# Estimates from a network trained on simulations for materials that may not exist (not calculations)

| Crystal | Symmetry | Case | Functional | Remark | Result |
|---|---|---|---|---|---|
| AuGa2 on top of SiGe(110) | - | - | ML-DFT-r2SCAN | - | interfacial energy γ 0.76 J m-2 |
| LaLuO3/PbSnO3 on PrScO3(001) | - | - | an ML model of a dielectric-dependent hybrid + SOC | this method failed a lab check | valence band offset of the first layer with respect to the second layer -0.09 eV |
| TlAgTe3 | #15 | - | ML-DFT-r2SCAN | - | electronic part of the relative permittivity (εel) 19.7 |
| In4GeSb2Te | #121 | (100)-oriented surface | ML-r²SCAN+D4 | - | ionization energy 4.78 eV |
| Zn3Te2O7 | Cmc21 | - | ML-DFT-r2SCAN | - | Tr(κL)/3 of the isotopically pure material at 300 K (BTE, r2SCAN functional) 1.63 W m-1 K-1 |
| amorphous Al82La12Si6 oxide | - | - | an ML model of a learned potential | - | volumetric mass density 3.44 g/cc |
| largely disordered Mg3Nb/a-HfO2 interface | - | - | ML-DFT-r2SCAN | a learned potential made the glass; this method failed a lab check | effective work function 3.41 eV |
| Sr4Pd4Si | #86 | - | ML-DFT-r2SCAN | - | formation energy from the elements -0.64 eV atom⁻¹ |